Approximate values from a learned model for known or invented materials (not first-principles results).

[ML-r2SCAN with HSE06's shift] amorphous Mg55Al28Ge17 oxide (remark: a learned potential made the glass; this method failed a lab check): predicted Tauc gap = 4.42 eV
[ML-r2SCAN with HSE06's shift] a-BiSiOx (Bi:Si = 54:46) (remark: a learned potential made the glass; this method failed a lab check): predicted Tauc gap = 3.98 eV
[ML-r2SCAN with HSE06's shift] amorphous Al66B34 oxide (remark: a learned potential made the glass; this method failed a lab check): predicted Tauc gap = 6.30 eV
[ML-r2SCAN with HSE06's shift] amorphous Ti85Si10Nb5 oxide (remark: a learned potential made the glass; this method failed a lab check): predicted Tauc gap = 4.06 eV
[ML-r2SCAN with HSE06's shift] a-ZrSiLaOx (Zr:Si:La = 37:34:29) (remark: a learned potential made the glass; this method failed a lab check): predicted Tauc gap = 5.57 eV
[ML-r2SCAN with HSE06's shift] amorphous Ti82W11Ba7 oxide (remark: a learned potential made the glass; this method failed a lab check): predicted Tauc gap = 4.01 eV
[ML-r2SCAN with HSE06's shift] a-HfTeAlOx (Hf:Te:Al = 48:33:19) (remark: a learned potential made the glass; this method failed a lab check): predicted Tauc gap = 4.09 eV
[ML-r2SCAN with HSE06's shift] a-Si-La-O-N (cation ratio Si:La = 58:42, N/(N+O) = 0.25) (remark: a learned potential made the glass; this method failed a lab check): predicted Tauc gap = 4.68 eV
[ML-r2SCAN with HSE06's shift] a-SiKNaOx (Si:K:Na = 56:23:21) (remark: a learned potential made the glass; this method failed a lab check): predicted Tauc gap = 5.50 eV
[ML-r2SCAN with HSE06's shift] amorphous As24Se61Ge15 (remark: a learned potential made the glass; this method failed a lab check): predicted Tauc gap = 1.70 eV
[ML-r2SCAN with HSE06's shift] amorphous Hf73Si27 oxynitride with 19% N (remark: a learned potential made the glass; this method failed a lab check): predicted Tauc gap = 4.30 eV
[ML-r2SCAN with HSE06's shift] amorphous Ti69Ta23Lu8 oxide (remark: a learned potential made the glass; this method failed a lab check): predicted Tauc gap = 4.15 eV
[ML-r2SCAN with HSE06's shift] amorphous aluminum lutetium oxide (Al0.85Lu0.15O1.5) (remark: a learned potential made the glass; this method failed a lab check): predicted Tauc gap = 5.65 eV
[ML-r2SCAN with HSE06's shift] a-Ge–Si–Te (57 at.% Ge, 12 at.% Si and 31 at.% Te) (remark: a learned potential made the glass; this method failed a lab check): predicted Tauc gap = 0.47 eV
[ML-r2SCAN with HSE06's shift] a-TiLaHfGeOx (Ti:La:Hf:Ge = 62:16:13:9) (remark: a learned potential made the glass; this method failed a lab check): predicted Tauc gap = 4.24 eV
[ML-r2SCAN with HSE06's shift] amorphous Ta44Si40La16 oxide (remark: a learned potential made the glass; this method failed a lab check): predicted Tauc gap = 5.11 eV
[ML-r2SCAN with HSE06's shift] amorphous bismuth zirconium oxide (Zr/(Bi+Zr) = 0.11) (remark: a learned potential made the glass; this method failed a lab check): predicted Tauc gap = 3.03 eV
[ML-r2SCAN with HSE06's shift] amorphous Si72B28 oxynitride with 73% N (remark: a learned potential made the glass; this method failed a lab check): predicted Tauc gap = 4.62 eV
[ML-r2SCAN with HSE06's shift] a-SiZnCaBOx (Si:Zn:Ca:B = 47:26:14:13) (remark: a learned potential made the glass; this method failed a lab check): predicted Tauc gap = 5.02 eV
[ML-r2SCAN with HSE06's shift] a-As–Se–S (20 at.% As, 6 at.% Se and 74 at.% S) (remark: a learned potential made the glass; this method failed a lab check): predicted Tauc gap = 2.13 eV
[ML-r2SCAN with HSE06's shift] a-Na–S (33 at.% Na and 67 at.% S) (remark: a learned potential made the glass; this method failed a lab check): predicted Tauc gap = 2.57 eV
[ML-r2SCAN with HSE06's shift] a-Ag–Ge–Te (7 at.% Ag, 56 at.% Ge and 37 at.% Te) (remark: a learned potential made the glass; this method failed a lab check): predicted Tauc gap = 0.27 eV
[ML-r2SCAN with HSE06's shift] amorphous zirconium silicon hafnium oxide (Zr0.83Si0.09Hf0.08O2) (remark: a learned potential made the glass; this method failed a lab check): predicted Tauc gap = 5.16 eV
[ML-r2SCAN with HSE06's shift] a-Si-Ti-Pb-O-N (cation ratio Si:Ti:Pb = 72:21:7, N/(N+O) = 0.78) (remark: a learned potential made the glass; this method failed a lab check): predicted Tauc gap = 3.22 eV